Surrogate-model predictions

At the surrogate HSE06 level, La diffusing interstitially in TeZn (+3 charge state) shows a migration barrier of 1.33 eV.
At the surrogate HSE06 level, a Si monovacancy adjacent to N on the O site in α-quartz O₂Si (remark: shallow levels aren't counted) shows a (3−/−) thermodynamic transition level above the valence band edge of 5.39 eV.
At the ML-estimated HSE06 level, C on O's site next to Sb on Ga's site in β-Ga2O3 (space group C2/m) shows a binding energy Eb (energy released on pairing) for C_O⁰ + Sb_Ga²⁺ ⇌ (C_O-Sb_Ga)²⁺ of 0.65 eV.
At the ML-predicted HSE06 level, Li on the In site adjacent to Be on the In site in bixbyite In₂O₃ (remark: shallow levels aren't counted) shows a (0/+) thermodynamic transition level above the valence band edge of 0.91 eV.
According to ML-HSE06, a substitutional S atom adjacent to a substitutional Cl atom in diamond (C) has a binding energy Eb (energy released on pairing) for neutral pair from neutral constituents of 4.03 eV.
According to ML-estimated r2SCAN, Cr diffusing interstitially in AlN (+1 charge state) has a migration barrier of 2.14 eV.
According to ML-estimated HSE06, F on the O site adjacent to As on the Zr site in HfO₄Zr (space group Pc) (an ordered alloy) (remark: shallow levels aren't counted) has a (4−/2−) thermodynamic transition level below the conduction band edge of 0.4 eV.
According to ML-predicted HSE06, interstitial Fe adjacent to a substitutional P atom in Si (remark: shallow levels aren't counted) has a (+/2+) thermodynamic transition level above the valence band edge of 0.28 eV.